Values estimated by a neural network for real and hypothetical materials:

Au₃In/ZnTe(110) contact
functional: ML-r²SCAN with HSE06 band edges
remark: this method failed a lab check
n-type Schottky barrier: 1.24 eV

amorphous Ge₂₅.₉Pb₁₁.₁O₆₃
functional: ML-r²SCAN+rVV10
remark: a learned potential made the glass
per-atom formation energy: -1.66 eV per atom

Al0.8125Ga0.1875As/GaAs on In0.6875Ga0.3125P(001)
functional: ML-HSE06+SOC
remark: this method failed a lab check
CBM of the second layer relative to the first layer: -0.31 eV

Sc₄Ga₈Sn₃Te₂₁ [R3, rhombohedral]
functional: ML-DD-r²SCANH with spin-orbit coupling
predicted energy gap: 1.21 eV

BaGe₂P₂ [P4₂mc, tetragonal], O incorporated on the P sublattice, under the most favorable growth conditions for the defect
functional: ML-r²SCAN with HSE06 band edges
remark: further charges may be stable
formation energy with the Fermi level at midgap: 1.97 eV

Y₂MgIn₂ [C2/m, monoclinic]
functional: ML-r²SCAN
formation enthalpy: -0.50 eV per atom

FeGe₃Al₁₂ [P4/mmm, tetragonal]
functional: ML-r²SCAN
compression modulus: 92 GPa

single-layer MoSSe (S side down) contacted by V(110)
functional: ML-r²SCAN+rVV10
unrelaxed work of separation W_sep: 2.48 J m-2

(1-20) ZrTaSi₂PS surface [P1, triclinic]
functional: ML-r²SCAN
surface energy σ: 1.32 J m-2

NiSb2 [Pa-3]
functional: ML-r²SCAN
formation enthalpy: -0.14 eV per atom

MoO₃(100)/Ni(111) interface
functional: ML-r²SCAN+rVV10 with HSE06 band edges
n-type Schottky barrier: 0.36 eV

Rh₄P₂O₉ [P1, triclinic]
functional: ML-r²SCANh
remark: without LO-TO splitting
maximum zone-center phonon frequency (no LO-TO splitting): 1074 1/cm

RbSbO₃ [Pn-3, cubic]
functional: ML-r²SCAN+U
predicted energy gap: 2.72 eV

Ba2OAtF [C2/m]
functional: ML-r²SCAN+rVV10
predicted energy gap: 3.30 eV

(123) Nb₉AsO₂₅ surface [I-4, tetragonal], from the bulk band edges
functional: ML-HSE
ionization potential (IP): 8.82 eV

(010) S₂Cl₂ surface [Aea2, orthorhombic]
functional: ML-r²SCAN+rVV10
ionization potential (IP): 6.68 eV